# Approximate values from a learned model

Pm-3m RuAl(100) on P63/mcm Ti5Si3(10-10)
functional: ML-r2SCAN+rVV10
remark: this method failed a lab check
work of separation: 6.42 J/m²

IrOsSb₄ (P2/m, #10)
functional: ML-r2SCAN+rVV10
estimated band gap: 0.00 eV